These calculated values have been blurred a little, so none is exact.

Property: transition level above valence band (+1/0); system: the F_i–F_i complex in CaF2 (Fm-3m); approximate PBE0 value: about 1.4 eV.
Using approximate HSE06 with spin–orbit coupling, we find that the hole barrier from the first layer into the second for the In0.5625Al0.4375As0.4375P0.5625/In0.25Ga0.75As0.75P0.25 interface, (001) orientation, at the in-plane lattice constant of GaAs is about -0.37 eV.
Approximate HSE06 predicts the binding energy (positive if they attract) (Fermi level at the conduction band's bottom) for the Al_Hf–Al_Hf complex in ferroelectric orthorhombic HfO2 to be -0.15 eV.
Going by approximate HSE06, the metastable transition level above valence band (0/-1) for the F_O–La_Al complex in corundum (Al2O3) should be 6.7 eV.
The approximate r2SCAN result for the binding energy (positive if they attract) (N_O(0) + Cu_i(+2) → N_O–Cu_i(+2)) of the N_O–Cu_i complex in monoclinic HfO2 is about 1.1 eV.
The approximate r2SCAN result for the top of the highest hop in which the guest moves of V_Ir-mediated In_Ir diffusion in fcc Ir is 0.45 eV.
Entry for the As impurity occupying Si site 4 in layer 1 of an amorphous Ti0.50Si0.50 contact to Si (3 Ti and 3 Si neighbors, wide sample 1): approximate r²SCAN (VASP, relaxed, force limit: 0.01) shift of the electron barrier = about -0.1 eV.
